These calculated values have been blurred a little, so none is exact

| Crystal | Case | Functional | Result |
|---|---|---|---|
| gallium nitride (GaN) | Ge replacing Ga adjacent to C replacing N (Ge_Ga–C_N) | approximate DFT-HSE06 | transition level above valence band (+1/0) 0.07 eV |
| silicon (Si) | substitutional N adjacent to substitutional C (N_Si–C_Si) | approximate DFT-HSE06 | binding energy (positive if they attract) (between neutral defects) 0.45 eV |